crystal & symmetry & theory & K0 [GPa] \\
\hline
Au4 Ga1 Sb1 V2 & Cmmm & ML-GGA-PBEsol & 137 \\
Bi1 O1 Ti2 & Cmmm & ML-r²SCAN & 64 \\
NbGeAs & Pnma & ML-GGA-PBEsol & 154 \\
Ge1 N1 Te1 & C2/m & ML-r2SCAN+rVV10 & 17.7 \\
RbKPtS2 & Imm2 & ML-r2SCAN+rVV10 & 40.7 \\
O8 Sn3 Sr2 & I41/a & ML-r²SCAN & 114 \\
LaCo2Ge2 & I4/mmm & ML-GGA-PBEsol & 119 \\
Ni14 Si3 Zr2 & R-3m & ML-r²SCAN & 210 \\
Ge1 Nb2 U2 V7 & P-3m1 & ML-GGA-PBEsol & 182 \\
As1 Cr3 & Pm-3n & ML-r²SCAN & 94 \\
Al2 C4 Cr5 Nb8 Si5 & P-6m2 & ML-r²SCAN & 180 \\
Bi4 C1 Ca8 N1 & I4/mmm & ML-r²SCAN & 43.2 \\
Cs2 Fe4 Se3 Te3 & R3 & ML-r2SCAN+rVV10 & 21.4 \\
C22H24Br6O12Si2 & P-1 & ML-r2SCAN+rVV10 & 14.8 \\
Hf1 N8 Ta1 Ti2 & Cmmm & ML-r²SCAN & 242 \\
Bi12 Cl10 O25 W4 & P1 & ML-r2SCAN+rVV10 & 56 \\
Ga1 Ge15 Hf24 & Imm2 & ML-r²SCAN & 143 \\
O32 P7 Ru1 Sc8 & C2 & ML-r²SCAN & 150 \\
Co2 Mn1 Pb2 Ti1 & I-42d & ML-r²SCAN & 102 \\
Au1 B1 Pt3 & C2/m & ML-r²SCAN & 209 \\
F1 I1 K2 & P21/m & ML-r2SCAN+rVV10 & 18.7 \\
Li2HgSnTeS3 & Cm & ML-r2SCAN+rVV10 & 36.5 \\
H7 N2 O7 Pr1 Si12 & Cc & ML-r2SCAN+rVV10 & 38.6 \\
Gd6 S2 Se1 Te3 & Cmcm & ML-r2SCAN+rVV10 & 74 \\
Y3NiPd2In3 & P-62m & ML-r²SCAN & 95 \\
Be3 Cs3 F12 Li1 Mg1 & P-6c2 & ML-r2SCAN+U+rVV10 & 43.6 \\
Be1 Hg1 S4 Zn2 & Pmm2 & ML-r2SCAN+rVV10 & 80 \\
TiMn2Al5 & I4/mmm & ML-r²SCAN & 110 \\
Ag1 Au2 Ge1 & Fm-3m & ML-r²SCAN & 113 \\
Al2 Au7 Zn1 & I4/mmm & ML-r²SCAN & 129 \\
BaSm2CuO5 & Immm & ML-r2SCAN+U & 136 \\
Ir2 Na2 Sn1 & C2/c & ML-r2SCAN+rVV10 & 80 \\